LaAlIn<sub>6</sub>Cu<sub>16</sub> in Immm, orthorhombic was studied in ML-r²SCAN, where its atomic volume equals 15 A^3/atom.
Within ML-r²SCAN, LuMgScHfO<sub>6</sub> in P2<sub>1</sub>, monoclinic is found to have a density of states effective mass of holes of 8 m0.
Within ML-r²SCAN, Gd<sub>3</sub>BO<sub>6</sub> in Cmc2<sub>1</sub>, orthorhombic is found to have a bulk modulus of 150 GPa.
Zr<sub>5</sub>Au<sub>2</sub>Ir in I4/mcm, tetragonal was studied in ML-r²SCAN, where its absorptive part of the interband relative permittivity at 0.5 eV equals 93.
Within ML-r²SCAN, Zn<sub>8</sub>Se<sub>7</sub>S in P-42m, tetragonal is found to have an IR intensity summed over all modes of 2968 km/mol.
MgV10Cu14O27 in Pnnm was studied in ML-r2SCAN+U, where its estimated smallest direct gap equals 0.4 eV.
CdInSbO in P3, trigonal was studied in ML-r2SCAN+rVV10, where its vibrational free energy at 298 K equals -36 meV/atom.
C16H14FeN6Bi4 in P-1 was studied in ML-r2SCAN+rVV10, where its electron density-of-states effective mass equals 3 m0.
Within ML-r²SCAN, Hf<sub>5</sub>NiGe<sub>2</sub>Sb<sub>2</sub>Te in P-6m2, hexagonal is found to have an intensity reflection coefficient at 550 nm of 44 %.
Within ML-r²SCAN, YLaMg<sub>2</sub>Fe in P4/mmm, tetragonal is found to have a stiffness matrix element C<sub>11</sub> of 87 GPa.
Y11Zn9Pd5Rh5 in P4/mmm was studied in ML-r²SCAN, where its ρλ along the worst axis equals 36 ×10⁻¹⁶ Ω m².
MoNi<sub>2</sub>Pt in Pnma, orthorhombic was studied in ML-r²SCAN, where its absorption cross section per unit volume of a small sphere in water from 700 to 1350 nm equals 2.6 μm²/μm³.